formula; theory; remark; Schottky barrier to the conduction band [eV]
gallium nitride (000-1)–ScCu2Ga interface; ML-r2SCAN with HSE06 band edges; this method failed a lab check; 0.53
CdZnTe2(001)–Sc5Si3 interface; ML-r2SCAN with HSE06 band edges; this method failed a lab check; 0.51
TiC on Ge(111); ML-r2SCAN with HSE06 band edges; this method failed a lab check; 0.49
ZrCr2 on ZnTe(001); ML-r2SCAN with HSE06 band edges; this method failed a lab check; 1.17
diamond(001)–HfRh3 interface; ML-r2SCAN with HSE06 band edges; this method failed a lab check; 4.32
TiPt3 on GaP(001); ML-r2SCAN with HSE06 band edges; this method failed a lab check; 1.18
β-Ga2O3(010)–NbGa3 interface; ML-r2SCAN with HSE06 band edges; this method failed a lab check; 0.59
AlGaAs2(001)–molybdenum monoboride interface; ML-r2SCAN with HSE06 band edges; this method failed a lab check; 0.99
silicon(110)–titanium aluminum carbide 312 interface, with interfacial Se; ML-r2SCAN with HSE06 band edges; this method failed a lab check; 0.28
c-BN(001)–ytterbium interface; ML-r2SCAN with HSE06 band edges; this method failed a lab check; 3.42
silicon(001)–dicobalt silicide interface, with interfacial Cl; ML-r2SCAN with HSE06 band edges; this method failed a lab check; 0.62
Cd2SeTe(110)–VPd3 interface; ML-r2SCAN with HSE06 band edges; this method failed a lab check; -0.10
InGaAs2(001)–ZrW2 interface; ML-r2SCAN with HSE06 band edges; this method failed a lab check; -0.15
VB2 on GaP(001); ML-r2SCAN with HSE06 band edges; this method failed a lab check; 1.13
LaPb3 on Si(111), with segregated Ca; ML-r2SCAN with HSE06 band edges; this method failed a lab check; 0.42
TiRh3 on Ge(110); ML-r2SCAN with HSE06 band edges; this method failed a lab check; 0.60
F-terminated diamond(001)–lanthanum monosilicide interface; ML-r2SCAN with HSE06 band edges; this method failed a lab check; 0.25
H-terminated diamond(110)–PdCoO2 interface; ML-r2SCAN with HSE06 band edges; this method failed a lab check; 4.90
silicon(111)–Mo3S4 interface; ML-r2SCAN with HSE06 band edges; this method failed a lab check; 0.37
diamond(110)–VNi2Ga interface; ML-r2SCAN with HSE06 band edges; this method failed a lab check; 4.26
MoB on Si(001), with segregated B; ML-r2SCAN with HSE06 band edges; this method failed a lab check; 0.61
Ti3Pt on InP(110); ML-r2SCAN with HSE06 band edges; this method failed a lab check; 0.31
TiS on diamond(001); ML-r2SCAN with HSE06 band edges; this method failed a lab check; 3.86
silicon(111)–V3Sn interface; ML-r2SCAN with HSE06 band edges; this method failed a lab check; 0.35